Approximate values: calculated results with some random noise added.

The approximate HSE06 + spin-orbit coupling prediction for the electron barrier from the first layer into the second of the interface of CdTe with HgCdTe (Hg content 43.75%), (001) orientation, at the in-plane lattice constant of CdTe is -0.56 eV.
Modelling the interface of AlAsP (P content 25%) with InAlP (In content 18.75%), (001) orientation, at the in-plane lattice constant of AlAs$_{0.75}$P$_{0.25}$ with approximate HSE06 + spin-orbit coupling, one finds that the hole barrier from the first layer into the second is 0.44 eV.
Property: segregation energy per defect; system: a Σ13(510) grain boundary in Mo with S for its roomy atom; approximate r2SCAN meta-GGA value: about -1.3 eV.
The entry for a zinc substitutional on indium complexed with phosphorus on the indium site in indium phosphide records the approximate HSE06 hybrid DFT binding energy (positive if they attract) (Fermi level at the valence band's top) as 0.34 eV.
This section concerns C on O's site next to Ta on Hf's site in HfO2 (Pca21) (remark: the host may rearrange around C_O–Ta_Hf(+5)), whose transition level above valence band (+5/+3) in approximate r2SCAN meta-GGA is 1.05 eV.
Q: What is the approximate HSE06 + spin-orbit coupling electron barrier from the first layer into the second for the interface of MgSTe (Te content 56.25%) with AlSb, (110) orientation, at the in-plane lattice constant of AlSb (remark: this method failed a lab check: barrier for electrons)? A: about 0.55 eV.
